Al₂Ga₄Sn₅ [C2/m, No. 12] | ML-r²SCAN | elastic constant (C13) 35 GPa